ML estimates for possibly hypothetical materials

Calculations on La2OP (Cmcm) with ML-optB86b-vdW yield an estimated electronic band gap of 0.00 eV.
Calculations on Ti3Mn3Te2S (Pm) with ML-r2SCAN (remark: without LO-TO splitting) yield a highest phonon wavenumber at q = 0 (without LO–TO splitting) of 350 cm^-1.
Calculations on orthorhombic SrNb2S4(111) surface (No. 57) with ML-r²SCAN+rVV10 yield an ionization potential of 3.82 eV.
With ML-r²SCAN with HSE06 band edges, we obtain for ErAu on Ge(001) (remark: this method failed a lab check; 4f levels left out) a Schottky barrier to the conduction band of 0.24 eV.
Calculations on rhombohedral Rb2Ba2FeNb3O12 (No. 160) with ML-PBEsol+U (remark: without LO-TO splitting) yield a highest phonon wavenumber at q = 0 (without LO–TO splitting) of 812 cm^-1.
With ML-r2SCAN, we obtain for trigonal Ba2Mg3Mn4Ga2Ge6 (No. 157) an estimated electronic band gap of 0.00 eV.
With ML-r2SCAN, we obtain for tetragonal YCuOSe (No. 129) an effective mass of holes of 0.86 mₑ.
With ML-r2SCAN, we obtain for ScSe on SiGe(110) an interfacial energy per unit area (γ_int) of 0.47 J m-2.
With ML-r²SCAN+rVV10 with HSE06 band edges, we obtain for trigonal SrZn2As2 (0001) covered by hexagonal CdS (0001)B, fit 2 an E_v(CdS) - E_v(SrZn2As2) of -1.49 eV.
With ML-r2SCAN, we obtain for Os3Ag/HfSiO4 (remark: a learned potential made the glass; this method failed a lab check) an effective work function of the metal on the dielectric of 4.33 eV.
Calculations on amorphous Fe35Co29Al22Zr14 with ML-r2SCAN (remark: a learned potential made the glass) yield a gravimetric density of 6.74 g/cc.
Calculations on Ba_{Cs} in triclinic CsPu(SO4)2 (No. 2) with ML-r²SCAN with HSE06 band edges (remark: further charges may be stable) yield an ε(+/0) − E_v of 3.31 eV.